crystal  space group  case  functional  defect formation enthalpy ΔH_f [eV]
orthorhombic copper germanate  Pmma  Va_O⁰ center, O-rich conditions  ML-r²SCAN  3.16
orthorhombic AuCu₃  Pmmn  Va_Cu⁰ center, Cu-rich conditions  ML-r²SCAN  0.67
orthorhombic Ge₄Mo₆Ni₁₇Si₃  Fmm2  Va_Ni⁰ center, Ni-rich conditions  ML-r²SCAN  0.56
trigonal Al₂BiRh₂  P3̄m1  Va_Bi⁰ center, Bi-rich conditions  ML-r²SCAN  1.25
triclinic C₇H₁₆N₆O₃  P1̄  Va_H⁰ center, H-rich conditions  ML-r²SCAN  1.92
cubic Co₃MnRh₄Si  Pm3̄m  Va_Co⁰ center, Co-rich conditions  ML-r²SCAN  1.18
tetragonal Ca₄SbScTe₄  I4/m  Va_Te⁰ center, Te-rich conditions  ML-r2SCAN+rVV10  4.39
monoclinic Hf₆InN₂₀TiV₉Zr₂  P2₁  Va_N⁰ center, N-rich conditions  ML-r²SCAN  1.31
orthorhombic Bi₂CaIrO₈  Cmmm  Va_O⁰ center, O-rich conditions  ML-r²SCAN  1.20
tetragonal ordered Ni₇Cd₀.₅Zn₀.₅O₈  P4/mmm  Va_Zn⁰ center, Zn-rich conditions  ML-r²SCAN  3.46
trigonal ordered MgTe₀.₈S₀.₂  P3m1  Va_Mg⁰ center, Mg-rich conditions  ML-r2SCAN+rVV10  4.09
ZrZn3Bi6Te12S  I4/mmm  neutral Bi vacancy, Bi-rich  ML-r2SCAN+rVV10  -0.27
LaHfAsO6  P312  neutral O vacancy, O-rich  ML-HSE  3.68
BaNb2O6  Pbcn  neutral Ba vacancy, Ba-rich  ML-r²SCAN  11.14
Ti3WN6  Pm  neutral N vacancy, N-rich  ML-r²SCAN  0.42
Y3Mg3PdGa2  P-62m  neutral Y vacancy, Y-rich  ML-r²SCAN  3.17